Estimates, from a fitted model

"Nd$_{1.12}$La$_{0.88}$Zr$_2$O$_7$ (Fd$\bar{3}$m, #227)","ML-estimated lattice constant a","9.85 Å"
"Ba$_6$Lu$_2$Ir$_4$O$_{17}$ (P6$_3$/mmc, #194)","ML-estimated lattice constant a","5.707 Å"
"Sr$_2$CuBa$_2$P$_3$ (P6$_3$/mmc, #194)","ML-estimated lattice constant a","5.338 Å"
"P63/mmc CaPd0.2Ru0.8S3","ML-estimated lattice constant a","8.12 Å"